Surrogate-model predictions

Re (0001) bonded to Si2N2O (010) by surrogate r2SCAN+rVV10 (remark: this method failed its lab check) => work of separation 2.57 J/m²
Ca (111) bonded to BaO (001) by surrogate r2SCAN+rVV10 (remark: this method failed a lab check: a work of adhesion's change between two substrates) => work of separation 0.61 J/m²
tetragonal HfSiS (001)/tetragonal NbP (001) junction by surrogate r2SCAN+rVV10 => work of separation 2.33 J/m²
tetragonal HgCdTe2 (100) [zincblende (110)]/cubic SrTiO3 (110) junction by surrogate r2SCAN+rVV10 => work of separation 0.41 J/m²